According to ML-r²SCAN, the (001) surface of tetragonal Ba3 O5 Sc2 Se1 in P4/mmm (from the bulk band edges) has an ionization potential (IP) of 5.44 eV.
According to ML-HSE06, the (1-10) surface of triclinic Cd8 Mg8 O15 Te1 in P1 (from the bulk band edges) has an ionization potential (IP) of 5.52 eV.
According to ML-HSE06, the (20-1) surface of monoclinic Ga3 S1 Te2 in C2/m (from the bulk band edges) has an ionization potential (IP) of 5.25 eV.
According to ML-HSE06, the (001) surface of tetragonal Pa1 Rb2 S6 Y2 in P4mm (from the bulk band edges) has an ionization potential (IP) of 2.32 eV.
At the ML-HSE06 level, the (10-14) surface of α-BaB2O4 (from the bulk band edges) shows an ionization potential (IP) of 7.12 eV.
According to ML-HSE06, the (2-1-13) surface of rhombohedral Ag1 Ga1 Rh1 Se3 in R-3 (from the bulk band edges) has an ionization potential (IP) of 5.64 eV.
According to ML-r²SCAN, the (100) surface of KSr(NH)(NH2) in P21/m (from the bulk band edges) has an ionization potential (IP) of 2.69 eV.
At the ML-HSE06 level, the (110) surface of orthorhombic Cr5 O24 Sc4 W1 in Cmm2 (from the bulk band edges) shows an ionization potential (IP) of 9.80 eV.
At the ML-HSE06 level, the (010) surface of orthorhombic Ca3 Cu2 O5 in Immm (from the bulk band edges) shows an ionization potential (IP) of 5.44 eV.
According to ML-r2SCAN+rVV10, the (0001) surface of trigonal F3 In1 Sn1 in P-31m (from the bulk band edges) has an ionization potential (IP) of 4.89 eV.
At the ML-r²SCAN level, the (110) surface of monoclinic B3 Ca4 O10 Sm1 in Cm (from the bulk band edges) (remark: 4f levels left out) shows an ionization potential (IP) of 5.49 eV.
At the ML-HSE06 level, the (0001) surface of BaCa2P2 in P-3m1 (from the bulk band edges) shows an ionization potential (IP) of 3.30 eV.
According to ML-HSE06, the (001) surface of Ba2MnSc2O7 in P-421m (from the bulk band edges) has an ionization potential (IP) of 3.81 eV.
At the ML-r²SCAN level, the (105) surface of Sr4Hf3O10 in I4/mmm (from the bulk band edges) shows an ionization potential (IP) of 4.89 eV.
According to ML-r²SCAN, the (100) surface of monoclinic Na1 O6 Si2 Tb1 in P2_1/c (from the bulk band edges) (remark: 4f levels left out) has an ionization potential (IP) of 7.16 eV.
At the ML-r2SCAN+rVV10 level, the (111) surface of ZnInGaAsPS in Cm (from the bulk band edges) shows an ionization potential (IP) of 5.25 eV.
According to ML-r²SCAN, the (010) surface of NaLiCe2S4 in Imma (from the bulk band edges) has an ionization potential (IP) of 3.61 eV.
At the ML-r²SCAN level, the (101) surface of scheelite-type LaAsO4 (from the bulk band edges) shows an ionization potential (IP) of 6.01 eV.
At the ML-HSE06 level, the (011) surface of MgSi2B12 in Imma (from the bulk band edges) shows an ionization potential (IP) of 5.83 eV.
According to ML-r²SCAN, the (001) surface of monoclinic Ge3 S10 Sn5 Te1 in P2_1 (from the bulk band edges) has an ionization potential (IP) of 5.58 eV.
According to ML-HSE06, the (110) surface of Y3Ge6N11 in P4bm (from the bulk band edges) has an ionization potential (IP) of 5.02 eV.
According to ML-r2SCAN+rVV10, the (100) surface of PbMnPoF in P4/nmm (from the bulk band edges) has an ionization potential (IP) of 4.25 eV.
According to ML-r²SCAN, the (312) surface of RbNbTl2Ge4N4O6 in Imm2 (from the bulk band edges) has an ionization potential (IP) of 5.93 eV.
At the ML-r2SCAN+rVV10 level, the (110) surface of orthorhombic As5 Bi3 Cs15 In3 Pd2 Sn2 in Ima2 (from the bulk band edges) shows an ionization potential (IP) of 2.15 eV.